{"compound": "MnI₂·2H₂O", "space_group": "C2/m", "method": "ML-r²SCAN+U and HSE06", "optical birefringence": 0.196}
{"compound": "Mg₆Pd₅Rh₄Y₂Zn₉", "space_group": "C2/m", "method": "ML-r²SCAN", "Fermi-surface rms average of v_F [×10⁵ m/s]": 4.97}
{"compound": "Zr8CoNi2", "space_group": "I4/mmm", "method": "ML-r²SCAN", "maximum spin moment within an atomic sphere [μB]": 1.22}
{"compound": "Ba4Mn3O8Br2", "space_group": "I4/mmm", "method": "ML-r²SCAN+U and HSE06", "normal-incidence reflectance below the band gap": 0.142}